Machine-learning estimates, not calculations

| compound | space group | system | method | remark | result |
|---|---|---|---|---|---|
| alpha-quartz SiO2 | - | complex of Be replacing a Si atom and Ca in place of one Si atom | ML-estimated HSE06 | - | binding energy (positive if they attract) (Be_Si(-1) + Ca_Si(-1) → Be_Si–Ca_Si(-2)) 1.33 eV |
| diamond | - | Na at an interstitial site as a nearest neighbour of Be occupying one C site | estimated HSE06 | - | charge-neutral pair binding energy 6.55 eV |
| wurtzite GaN | - | Hf on Ga's site next to Mg on Ga's site | ML-predicted HSE06 | - | complex binding energy for total charge 0 0.54 eV |
| zircon-type ZrSiO4 | - | 1NN complex of substitutional La on the Zr site with Li occupying one Zr site | estimated HSE06 | - | energy gain upon La_Zr(0) + Li_Zr(+1) → La_Zr–Li_Zr(+1) 1.04 eV |
| α-Al2O3 | - | Ba_Al-Fe_i complex | ML-predicted HSE06 | - | binding energy (positive if they attract) (between neutral defects) 4.26 eV |
| BN | F-43m | Ta on B's site next to interstitial K | estimated HSE06 | - | pair binding energy at total charge -1 2.09 eV |
| monoclinic Ga2O3 | - | C on O's site next to Fe on Ga's site | ML-HSE06 | - | reaction energy gain for C_O(-1) + Fe_Ga(-1) → C_O–Fe_Ga(-2) -0.25 eV |
| YOF | R-3m | mobile interstitial Ru in the +1 charge state, rhombohedral | ML-predicted r2SCAN | - | hopping barrier for long-range diffusion 2.12 eV |
| rock-salt MgO | - | complex of substitutional Al on the Mg sublattice and Sn replacing a Mg atom | ML-predicted HSE06 | shallow levels aren't counted | +1/0 level, VBM-referenced 5.93 eV |
| ZnS | - | -1 state of diffusing Co interstitials, zinc-blende | estimated HSE06 | - | migration enthalpy 0.7 eV |
| SiC | - | Hf interstitial with charge +2, 3C | surrogate r2SCAN | - | kinetic barrier to long-range diffusion 1.96 eV |
| 2H-MoS2 | - | one Cu atom in place of a host Mo atom with O occupying one S site as its nearest neighbour | ML-HSE06 | shallow levels aren't counted | CBM-referenced depth of ε(0/-1) 1.23 eV |
| zinc-blende InP | - | nearest-neighbour pair of P at a site normally held by In and K at a site normally held by In | ML-predicted HSE06 | - | energy gain upon K_In(-2) + P_In(+2) → K_In–P_In(0) 1.63 eV |
| litharge-type SnO | - | C on the Sn site next to F on the O site | surrogate HSE06 | - | complex binding energy with E_F at mid-gap 0.56 eV |
| cuprite Cu2O | - | Ba substituting for Cu beside Al on the Cu site | ML-HSE06 | - | complex binding energy for total charge +1 0.18 eV |
| silicon | - | complex of substitutional scandium on the silicon sublattice and an extra, interstitial hydrogen atom | ML-predicted HSE06 | - | equilibrium binding energy at the conduction band's bottom 0.56 eV |
| monoclinic ZrO2 | - | O-on-Zr substitution directly beside one Fe atom in place of a host Zr atom | surrogate HSE06 | - | binding energy for E_F pinned at the host's own trapped hole's level 0.05 eV |
| zinc-blende GaP | F-43m | S_P substitution next to Sn on the Ga site | ML-estimated HSE06 | - | binding energy of the +2 complex -0.58 eV |
| CdTe | F-43m | P atom at an interstitial site, q = +1, zinc-blende | surrogate HSE06 | - | migration energy 0.65 eV |
| tetragonal SrTiO3 | - | empty Ti lattice site in the first coordination shell of Se occupying one O site | ML-predicted HSE06 | - | binding energy (attraction positive) for Se_O(+2) + v_Ti(-4) → Se_O–v_Ti(-2) 2.04 eV |
| TiO2 | - | Re atom at an interstitial site in charge state +1, anatase | ML-estimated r2SCAN | - | hopping barrier for long-range diffusion 2 eV |
| bixbyite In2O3 | - | oxygen interstitial beside carbon substituting for oxygen | surrogate HSE06 | shallow levels aren't counted | transition level for +4/+2 relative to the VBM 1.83 eV |
| fluorite CeO2 | - | nearest-neighbor pair of interstitial nitrogen and chlorine at an oxygen site | estimated HSE06 | - | binding energy, neutral complex from neutral partners 1.69 eV |
| rhombohedral LaAlO3 | R-3c | Ta at an Al site beside Sb at a La site | surrogate HSE06 | shallow levels aren't counted | ε(+4/+2) − E_V 2.79 eV |
| bixbyite Sc2O3 | - | interstitial W atom with charge +2 | estimated r2SCAN | - | migration barrier 2.33 eV |
| sinoite (Si2N2O) | - | complex of N in place of one Si atom and W replacing a Si atom | ML-HSE06 | shallow levels aren't counted | transition level above valence band (+3/+2) 0.71 eV |
| monoclinic HfO2 | P21/c | N on the O sublattice with a single Mn atom replacing Hf as its nearest neighbour | ML-estimated HSE06 | - | binding energy (positive if they attract) (Fermi level at the conduction band's bottom) -0.92 eV |
| wurtzite BeO | - | Ca on Be's site next to S on O's site | ML-predicted HSE06 | - | binding energy for Ca_Be(0) + S_O(-2) → Ca_Be–S_O(-2) 1.38 eV |
| zinc-blende SiGe | F-43m | complex of scandium on the germanium site and a potassium atom at an interstitial site, an ordered alloy | ML-estimated HSE06 | - | Fermi-level-dependent binding energy at the valence band's top 0.57 eV |
| HfSiO4 | I41/amd | first-neighbour pair formed by Re occupying one Hf site and substitutional S on the O site | ML-predicted HSE06 | - | binding energy (positive if they attract) (Re_Hf(-1) + S_O(0) → Re_Hf–S_O(-1)) 1.09 eV |
| CaF2 | - | Hf interstitial, q = +4, fluorite-type | ML-HSE06 | - | diffusion barrier 2.81 eV |
| LiTaO3 | - | Ge interstitial in charge state +4, rhombohedral | ML-predicted r2SCAN | - | activation energy for migration 2.67 eV |